Machine-learning estimates, not calculations

{"compound": "c-Si", "system": "oxygen at a substitutional site next to boron at a substitutional site", "method": "estimated HSE06", "remark": "shallow levels aren't counted", "transition level ε(0/−) measured from the VBM [eV]": 1.06}
{"compound": "cubic Sc2O3", "space_group": "Ia-3", "system": "Be on Sc's site next to interstitial H", "method": "ML-HSE06", "remark": "shallow levels aren't counted", "transition level ε(0/2−) measured from the VBM [eV]": 4.33}
{"compound": "cassiterite (O2Sn)", "system": "beryllium interstitial next to a calcium-on-tin substitution", "method": "surrogate HSE06", "complex binding energy for Ca_Sn (q = -2) + Be_i (q = +2) ⇌ (Ca_Sn–Be_i) (q = 0) (> 0 is attractive) [eV]": 2.5}
{"compound": "4H-CSi", "space_group": "P6_3mc", "system": "diffusion of the Y_C-V_C complex, charge state +3", "method": "estimated r²SCAN", "migration barrier [eV]": 5.24}